| Formula | Space group | Case | Functional | Remark | Result |
|---|---|---|---|---|---|
| (1 1 -1) monoclinic Mg1 O6 V2 surface | C2/c | from the bulk band edges | ML-HSE06 hybrid DFT | - | E_vac − E_VBM 9.99 eV |
| trigonal La6 Ni1 S14 Sn2 | P3 | - | ML-r2SCAN meta-GGA | - | effective mass of holes 4.1 m_e |
| monolayer MoSSe (Se side down) on NbS2 | - | - | ML-r²SCAN+rVV10 with HSE06 band edges | this method failed a lab check | barrier height ΦBn 1.84 eV |
| ErAu/6H-SiC(000-1) metal-semiconductor junction | - | - | ML-r2SCAN meta-GGA | - | interface energy per unit area 1.53 J m⁻² |
| Y3SiS2 | P-3m1 | - | ML-r2SCAN meta-GGA | - | predicted band-gap energy 0.00 eV |
| amorphous As19Se81 | - | - | ML-r²SCAN+rVV10 | a learned potential made the glass | Young's modulus E 12.7 GPa |
| rhombohedral Co8 Ni7 Pd1 Pt7 Rh1 | R3 | - | ML-r2SCAN meta-GGA | - | average linear thermal expansion coefficient at room temperature 11.0 10⁻⁶/K |
| (0 0 1) tetragonal P4 Se4 surface | I-42m | from the bulk band edges | ML-HSE06 hybrid DFT | - | E_vac − E_VBM 5.87 eV |